Estimated by a model fitted to DFT

Q: What does estimated r2SCAN+rVV10 give for Ge₄As₂Te₇(0001) [R3̄m] covered by V(100) [Im3̄m] (remark: this method failed a lab check: work of separation)?
A: The work of separation is 2.51 J/m2.

Task: estimate the estimated r2SCAN+rVV10 result for Pm-3m NbIr3(111) on F-43m InSb(111)A (remark: this method failed a lab check: work of separation).
Answer: work of separation 2.41 J/m2

Q: What does estimated r2SCAN+rVV10 give for ZnSnF₆(011̄2) [R3̄] covered by IrGe(011) [Pnma] (remark: this method failed a lab check: work of separation)?
A: The work of separation is 0.53 J/m2.

Q: What does estimated r2SCAN+rVV10 give for P63/mcm Zr5Si3(10-10) on P63/mcm Hf5Al3N(10-10)?
A: The work of separation is 4.28 J/m2.

Task: estimate the estimated r2SCAN+rVV10 result for PbSb₂O₆(112̄0) [P3̄1m] covered by LaRh₂(111) [Fd3̄m] (remark: this method failed a lab check: work of separation).
Answer: work of separation 2.68 J/m2

Q: What does estimated r2SCAN+rVV10 give for AlWO₄(201̄) [C2/m] covered by TaNi₃(100) [Pmmn] (remark: this method failed a lab check: work of separation)?
A: The work of separation is 1.42 J/m2.

Task: estimate the estimated r2SCAN+rVV10 result for PdGa(110) [P2₁3] covered by Pt₂Ge(101̄0) [P6̄2m].
Answer: work of separation 3.11 J/m2

Q: What does estimated r2SCAN+rVV10 give for CuAu₃(100) [Pm3̄m] covered by LaTe(100) [Fm3̄m]?
A: The work of separation is 1.82 J/m2.

Task: estimate the estimated r2SCAN+rVV10 result for K₂Se(111) [Fm3̄m] covered by Al(111) [Fm3̄m] (remark: this method failed a lab check: work of separation).
Answer: work of separation 0.43 J/m2

Task: estimate the estimated r2SCAN+rVV10 result for Ia-3 Sc2O3(110) on I-43d Bi4Si3O12(110).
Answer: work of separation 1.35 J/m2

Q: What does estimated r2SCAN+rVV10 give for ScNiBi(110) [F4̄3m] covered by Al(111) [Fm3̄m] (remark: this method failed a lab check: work of separation)?
A: The work of separation is 1.83 J/m2.

Task: estimate the estimated r2SCAN+rVV10 result for R-3m Bi4Se3(0001) on I41/amd TbVO4(100) (remark: this method failed a lab check: work of separation).
Answer: work of separation 0.37 J/m2

Task: estimate the estimated r2SCAN+rVV10 result for MnSb(101̄0) [P6₃/mmc] covered by YSi₂(112̄0) [P6/mmm].
Answer: work of separation 1.18 J/m2

Task: estimate the estimated r2SCAN+rVV10 result for Ca(001) on top of ZrO₂(001) (tetragonal zirconia structure) (remark: this method failed a lab check: a work of adhesion's change between two substrates).
Answer: work of separation 1.53 J/m2

Task: estimate the estimated r2SCAN+rVV10 result for Im-3m K(110) on P21/c Sr2B2O5(001) (remark: this method failed a lab check: work of separation).
Answer: work of separation 0.33 J/m2

Task: estimate the estimated r2SCAN+rVV10 result for Cmce CoGe2(110) on Pm-3m SrHg(110).
Answer: work of separation 1.96 J/m2